Machine-learning estimates, not calculations

| Compound | Theory | Remark | Work of separation [J/m²] |
|---|---|---|---|
| α-W(110)/CoO(100) | ML-predicted r2SCAN+rVV10 | this method failed a lab check: work of separation | 1.44 |
| AcH₂(111)/MgO(100) | ML-predicted r2SCAN+rVV10 | this method failed a lab check: work of separation | 0.39 |
| TaN(101̄0) [P6̄m2]/AgCuS(010) | ML-predicted r2SCAN+rVV10 | this method failed a lab check: work of separation | 0.53 |
| CoSi₂(111)/Ni₃Sn₄(100) | ML-predicted r2SCAN+rVV10 | - | 2.75 |
| Sb₂Te(0001)/Hf₃Ge₂(100) | ML-predicted r2SCAN+rVV10 | - | 1.89 |
| Imma BaAg2(011) on I41/amd Sn(100) | ML-predicted r2SCAN+rVV10 | - | 1.14 |
| Im-3m Ta(110) on P6/mmm MgB2(10-10) | ML-predicted r2SCAN+rVV10 | - | 5.62 |
| NbTe₂(201̄)/NiSb(101̄1) | ML-predicted r2SCAN+rVV10 | - | 1.12 |
| CuPd(110) on W2C(101) (ζ-Fe2N structure) | ML-predicted r2SCAN+rVV10 | this method has passed no lab check, and failed one on pairs that react | 3.73 |
| YPt₂(110)/MoO₃(100) | ML-predicted r2SCAN+rVV10 | this method failed a lab check: work of separation | 2.31 |
| InTe(100)/RuSb₂(010) | ML-predicted r2SCAN+rVV10 | this method failed a lab check: work of separation | 0.92 |
| Hf(0001)/CaAgAs(101̄0) | ML-predicted r2SCAN+rVV10 | this method failed a lab check: work of separation | 2.89 |